{"compound": "GaSb/In0.875Ga0.125As0.875Sb0.125 on InAs(001)", "method": "ML-HSE06 with spin–orbit coupling", "remark": "this method failed a lab check", "electron barrier from the first layer into the second [eV]": -0.90}
{"compound": "In0.25Al0.6875Ga0.0625As–Ga0.4375In0.5625As heterointerface, coherently strained to (001)-oriented GaAs", "method": "ML-HSE06 with spin–orbit coupling", "remark": "this method failed a lab check", "electron barrier from the first layer into the second [eV]": -0.65}
{"compound": "Al0.8125In0.1875As–GaP0.125As0.875 heterointerface, coherently strained to (001)-oriented GaAs", "method": "ML-HSE06 with spin–orbit coupling", "remark": "this method failed a lab check", "electron barrier from the first layer into the second [eV]": -0.08}
{"compound": "AlSb/In0.125Al0.75Ga0.125As0.1875Sb0.8125 on GaP0.1875Sb0.8125(001)", "method": "ML-HSE06 with spin–orbit coupling", "remark": "this method failed a lab check", "electron barrier from the first layer into the second [eV]": 0.04}
{"compound": "AlAs/In0.8125Al0.1875As on InP(001)", "method": "ML-HSE06 with spin–orbit coupling", "remark": "this method failed a lab check", "electron barrier from the first layer into the second [eV]": -0.52}
{"compound": "Ga0.6875In0.3125Sb–GaSb0.875As0.125 heterointerface, coherently strained to (001)-oriented In0.28Al0.72As", "method": "ML-HSE06 with spin–orbit coupling", "remark": "this method failed a lab check", "electron barrier from the first layer into the second [eV]": 0.19}
{"compound": "Ga0.3125Al0.6875As–Ga0.9375In0.0625P heterointerface, coherently strained to (110)-oriented InAs", "method": "ML-HSE06 with spin–orbit coupling", "remark": "this method failed a lab check", "electron barrier from the first layer into the second [eV]": -0.41}
{"compound": "Al0.4375In0.5625As–In0.375Al0.625As0.4375Sb0.5625 heterointerface, coherently strained to (001)-oriented GaAs0.0625Sb0.9375", "method": "ML-HSE06 with spin–orbit coupling", "remark": "this method failed a lab check", "electron barrier from the first layer into the second [eV]": 0.55}